Crystal, Space group, Method, Formation energy from the elements [eV/atom]
CaRh6SiZr3, P-6m2, ML-r²SCAN, -0.89
intermetallic Sr2Au6Al3, R-3c, ML-r2SCAN+rVV10, -0.67
Pt2GaGeSe8, P2/m, ML-r²SCAN, -0.38
Y2Ni2Sn, P4/mbm, ML-r²SCAN, -0.56